Estimates, from a fitted model

Columns: ML-estimated formation energy [eV/atom]; ML-estimated Young's modulus [GPa]; ML-estimated bulk modulus K [GPa]
AlGeSeBr11: -0.67, 12.4, 9
Zn$_{3}$SO$_{6}$: -1.8, 79, 79
KH$_{6}$ClO$_{7}$: -0.8, 21.2, 20
RhIO: -0.64, 58, 38
TiV$_{2}$ClO$_{4}$: -2.6, 134, 90
MnSiPd$_{2}$ (Fm$\bar{3}$m): -0.57, 104, 150
SiS$_{4}$: -0.51, 20.7, 12
KReS$_{4}$: -0.67, 21.4, 16
Yb$_{10}$Al$_{2}$Au$_{7}$: -0.74, 63, 65
Rb$_{4}$Ti$_{3}$InB$_{7}$O$_{20}$: -2.7, 104, 71
Cu$_{2}$P (P4/nmm): -0.13, 119, 120
Ir1.71Bi0.29Pd: 0.01, 224, 240
Ca2MgSn2O7: -2.7, 183, 150
Mg(AlF$_{4}$)$_{2}$: -3.9, 144, 90
SrSbNO$_{2}$ (Cmcm): -1.7, 85, 61
Sr$_{6}$P$_{2}$O$_{11}$: -3.2, 113, 90
SnHg7As4Br6 (P213): -0.42, 27.7, 26
Rb$_{3}$O: -0.9, 6.6, 9
SrCe$_{0.9}$La$_{0.1}$O$_{2.975}$: -3.5, 142, 110
CrSeO$_{6}$: -1.1, 32.3, 20
F14H9Tl5: -1.7, 17.3, 18
Ge4Rh: -0.24, 147, 110
Ni$_{2}$Gd$_{2}$O$_{5}$: -2.6, 173, 160
Al$_{2}$GeO$_{5}$: -2.9, 240, 160
GeSb: -0.02, 59, 41
TiF5: -3.2, 39.4, 15
Ta$_{5}$Br$_{3}$: -0.54, 76, 53
Lu2Ru2O7: -2.5, 229, 210
NaN$_{2}$IO: -0.53, 17.0, 15
LiNi$_{3}$I$_{7}$: -0.48, 24.7, 18
S$_{3}$Sc: -1.5, 69, 47
Sr$_{3}$Mn$_{2}$S$_{7}$: -1.5, 62, 49